CaSnO3 (space group #205) by ML-hybrid DFT (HSE06) => high-frequency dielectric constant 3.68
CsLi3Se2 (space group #164) by ML-hybrid DFT (HSE06) => high-frequency dielectric constant 3.88
Cs2Cd3S4 (space group #72) by ML-r²SCAN and r²SCAN+rVV10 => high-frequency dielectric constant 4.44
KCuPu2S4 (space group Cmcm) by ML-DFT (r2SCAN) => high-frequency dielectric constant 7.32
CaZn3In8O16 (space group #63) by ML-hybrid DFT (HSE06) => high-frequency dielectric constant 3.90
Ti2O3F2 (space group Immm) by ML-DFT (r2SCAN) => high-frequency dielectric constant 4.74
BeAlBS4 (space group #14) by ML-hybrid DFT (HSE06) => high-frequency dielectric constant 4.81
RaMgCr2AgF10 (space group #7) by ML-hybrid DFT (HSE06) => high-frequency dielectric constant 2.50
Sr4HfTiO8 (space group #127) by ML-DFT (r2SCAN) => ε∞ (r2SCAN) 4.14
Pb2BrCl3 (space group #12) by ML-DFT (r2SCAN) => ε∞ (r2SCAN) 4.04
LaGa3(AlO3)4 (space group R32) by ML-DFT (r2SCAN) => high-frequency dielectric constant 3.69
Sc3Ge2Sb3Mo4O25 (space group #2) by ML-DFT (r2SCAN) => ε∞ (r2SCAN) 4.21
Hg2Zn3Se5 (space group #11) by ML-r²SCANh => high-frequency dielectric constant 7.40
Y2SeS2 (space group #71) by ML-hybrid DFT (HSE06) => high-frequency dielectric constant 5.38
GeSi2As3 (space group #12) by ML-hybrid DFT (HSE06) => high-frequency dielectric constant 10.0
Ba10Bi4TeO6 (space group Cc) by ML-hybrid DFT (HSE06) => high-frequency dielectric constant 6.91
Mn3V2S8 (space group Cmce) by ML-hybrid DFT (HSE06) => high-frequency dielectric constant 9.6
MgCN2 (space group #14) by ML-DFT (r2SCAN) => high-frequency dielectric constant 3.25
Ba2InTiSe5 (space group #14) by ML-DFT (r2SCAN) => ε∞ (r2SCAN) 6.64
Ra2SiO4 (space group #62) by ML-DFT (r2SCAN) => ε∞ (r2SCAN) 3.40
CdIn4I6 (space group #128) by ML-r²SCAN and r²SCAN+rVV10 => high-frequency dielectric constant 7.58
Hg13TeS12 (space group #148) by ML-DFT (r2SCAN) => ε∞ (r2SCAN) 10.1
CsKRbSe9 (space group #57) by ML-r²SCAN and r²SCAN+rVV10 => high-frequency dielectric constant 5.89
AgNdO2 (space group #166) by ML-HSE06, on the structure from r²SCANh => high-frequency dielectric constant (HSE06) 4.12
K3CePu2S6 (space group #12) by ML-hybrid DFT (HSE06) => high-frequency dielectric constant 4.42
Cs4In4Si3GeO16 (space group R3) by ML-hybrid DFT (HSE06) => high-frequency dielectric constant 2.79
ZnCdCo2As4O14 (space group P1) by ML-r²SCAN+U and HSE06 => high-frequency dielectric constant 3.35
Y4Sc2O9 (space group #12) by ML-r²SCANh => high-frequency dielectric constant 3.85
NbV3O8 (space group #5) by ML-r²SCAN+U and HSE06 => high-frequency dielectric constant 5.52
CuBSeO (space group #156) by ML-DFT (r2SCAN) => high-frequency dielectric constant 7.18
PaIn2GaF10 (space group #107) by ML-r²SCAN+U and HSE06 => high-frequency dielectric constant 2.59
Na9Li3Fe6(AsO4)8 (space group #146) by ML-HSE06, on the structure from r²SCAN+U => high-frequency dielectric constant 2.91